Formula & Symmetry & Method & Remark & Result \\
\hline
Na3LaBr6 & P21/c & ML-r²SCAN+rVV10 & - & mh* 4 m0 \\
C₁₈H₁₅ClN₂O₂ & #2 & ML-r²SCAN+rVV10 & - & electron band mass 8 m0 \\
Al0.875Ga0.125P0.6875Sb0.3125/AlAs0.3125P0.6875 on AlAs0.0625P0.9375(110) & - & ML-HSE06 + SOC & this method failed a lab check & band offset CBM(AlAs₀.₃₁₂₅P₀.₆₈₇₅) − CBM(Al₀.₈₇₅Ga₀.₁₂₅P₀.₆₈₇₅Sb₀.₃₁₂₅) 0.2 eV \\
Li₄Zr₁₂Nb₃Ru₃C₁₈ & #25 & ML-r²SCAN & - & bulk modulus B 215 GPa \\
Sr3MgAl & Cmcm & ML-r²SCAN & - & plasma energy 2.7 eV \\
MoO & P-6m2 & ML-r²SCAN, quasi-harmonic to first order & - & direction-averaged linear expansion coefficient αL(300 K) computed with the r2SCAN functional 6 ppm/°C \\
Bi2Cu5B4O14 & P-1 & ML-HSE06 & - & clamped-ion dielectric permittivity ε(∞) 3.7 \\
monolayer PtS2 on Bi(0001) & - & ML-r²SCAN+rVV10 & - & ideal work of separation (unrelaxed) 0.3 J m-2 \\
NiAl(110) (Pm-3m) deposited on AlGaAs₂(100) (P-4m2) [zincblende (110)] & - & ML-r²SCAN+rVV10 with HSE06 band edges & this method failed a lab check & barrier height ΦBn 0.7 eV \\
amorphous SiO₂/HfO₂ gate stack with 10.9×10¹⁴ cations/cm² in its PoO_x dipole layer & - & ML-r²SCAN & a learned potential made the glass; this method failed a lab check; the HfO2 is largely crystalline & ΔVt -0.84 V \\
TbAsO₄(100) (I4₁/amd)/BiVO₄(010) (C2/c) heterojunction & - & ML-r²SCAN+rVV10 with HSE06 band edges & 4f levels left out & band offset VBM(TbAsO₄) − VBM(BiVO₄) -1.1 eV \\
BaIn₂P₂ (10-13) surface & #194 & ML-r²SCAN & - & ionization potential 3.2 eV \\